Machine-learning estimates, not calculations

Formula	Case	Functional	Result
monoclinic HfO2	complex of Y replacing a Hf atom and a Li_i interstitial	ML-HSE06	energy lowering upon pairing, Y_Hf(-1) + Li_i(0) → Y_Hf–Li_i(-1) 0.17 eV
4H-SiC	Mg substituting for Si directly beside one Se atom in place of a host Si atom	ML-estimated HSE06	stabilization energy of the pair in Mg_Si(-2) + Se_Si(0) → Mg_Si–Se_Si(-2) 0.45 eV